Estimates, from a fitted model

For each compound: ML-estimated elastic stiffness constant C12 [gigapascals]; ML-estimated bulk modulus [GPa]; ML-estimated average atomic volume [Å³ per atom]; ML-estimated enthalpy of formation [eV/atom]
ErSi1.5364Pt0.1336 is 60 110 19.0 -0.80
tetragonal Mo5GeB2 (I4/mcm, no. 140) is 160 270 12.7 -0.36
HoGe2Os2 is 110 160 17.4 -0.46
rhombohedral Mn0.98Mg0.01Ca0.01C0.48Te0.52O3 (R-3c, no. 167) is 56 68 13.0 -1.68
ZnCl is 18 18 24 -1.16
hexagonal Ce2N (P63/mmc, no. 194) is 39 68 22 -1.14
CrCoPt is 140 210 13.0 -0.14
Ni0.67Au0.33 is 150 180 12.9 0.02
cubic PN (phosphorus mononitride) (Fm-3m, no. 225) is 42 120 10.4 0.26
Mg0.99Fe0.01O2H2 is 43 41 8.2 -1.91
Tc4Mo5 is 210 280 15.0 0.02
Cs4Li2GeSe2O11 is 20 30 18.0 -1.75
CsBa2NbF10 is 21 29 17.4 -3.69
MnCu2Rh is 140 140 13.1 -0.13
Au23C6 is 130 130 16.2 0.46
MoC (molybdenum monocarbide) is 220 350 10.3 -0.19
cubic Ni0.23Au0.77 (Fm-3m, no. 225) is 150 170 15.5 0.04
TlCuF3 is 37 45 14.6 -1.86
Ti0.78Zr2.22 is 72 90 22 -0.05
Tb2Pb2S7 is 40 57 23 -1.23
Ho0.8Gd0.2Ni2B2C is 140 180 11.0 -0.51
Mg3Al2Si2.9Ge0.1O12 is 110 170 9.4 -3.24
TlCo0.8In0.2O3 is 110 160 11.7 -1.11
Al3N7 is 100 210 8.6 -0.60